Please note that all values here are machine-learned estimates of the indicated method's results, not actual calculations or measurements. Some random noise has been added.

Note on one Al atom in an interstitial position at the interface of SiGe (001) with an overlayer of a-Dy₂O₃ (remark: an idealized interface; a learned potential made the glass): segregation energy (dopant energy at the best interface site minus that inside the semiconductor) with estimated r2SCAN meta-GGA is about -5.6 eV.
According to estimated r2SCAN meta-GGA, the minimum segregation energy (interface minus semiconductor interior, at the most favourable site) for ZrSi (FeB type) on Ge (110) with an interstitial S atom at the interface (remark: an idealized interface) equals -2.2 eV.
Q: What is the estimated r2SCAN meta-GGA interface segregation energy for the N_Si substitutional defect at the junction of ZrMo₂ and SiGe (001) (remark: an idealized interface)? A: -3.0 eV.
The estimated r2SCAN meta-GGA prediction for the segregation energy (energy change on moving the dopant from inside the semiconductor to its most stable interface site) of an interface between Lu₃Si₅ and Si (111) containing one Pd atom in an interstitial position (remark: an idealized interface) is -1.2 eV.
The estimated r2SCAN meta-GGA result for the dopant segregation energy of the Ag interstitial where Fe₃Si meets Si (111) (remark: an idealized interface) is -1.6 eV.
Result for interstitial Ti at the interface of NbAl₃ (D022) on Si (001) (remark: an idealized interface), estimated r2SCAN meta-GGA level, segregation energy (best interface site versus semiconductor bulk, negative values favour pile-up): -2.1 eV.
For RhGe on SiGe (110) with substitutional In on the Si site at the interface (remark: an idealized interface), the segregation energy per dopant atom expected from estimated r2SCAN meta-GGA is -1.0 eV.
At the estimated r2SCAN meta-GGA level, the segregation energy (final minus initial energy as the dopant leaves the semiconductor interior for the best interface site) for Sb on a host lattice site at the buried interface of Hf₃Si₂-covered Si (111) (remark: an idealized interface) is about -0.94 eV.
Property: segregation energy (best interface site versus semiconductor bulk, negative values favour pile-up); system: the TaSi₂/Ge (111) heterointerface hosting a single W interstitial (remark: an idealized interface); estimated r2SCAN meta-GGA value: about -3.54 eV.
Estimated r2SCAN meta-GGA segregation energy (minimum dopant energy over interface sites minus its energy within the semiconductor) for Ga on a host lattice site at the interface between HfZn₂ (relaxed from COD 7221109) and Si (110) (remark: an idealized interface): -1.0 eV.
Next is Al on the Si sublattice at the plane of contact between La and Si (110) (remark: an idealized interface), where estimated r2SCAN meta-GGA puts the interfacial segregation energy (energy at the preferred interface site, taking the semiconductor interior as zero) at -1.5 eV.
